Learned estimates of DFT results for known or invented materials.

[ML-r²SCAN+U and HSE06] SmGdMn₂V₂O₁₀ (P2₁/c): static permittivity = 14.8
[ML-r²SCAN and HSE06] NaSbF₆ (sodium hexafluoroantimonate(V)) (R3̄): static permittivity = 4.08
[ML-r²SCAN+U and HSE06] gadolinium titanium oxide GdTiO₃ (P1̄): static permittivity = 18.4
[ML-DFT-r2SCAN] calcium zirconium titanium oxide Ca₉Zr₈TiO₂₇ (P3̄1m): static permittivity = 31.0